ML-estimated bulk modulus K [Cu2Cr2Ba3Si4O16] = 90 gigapascals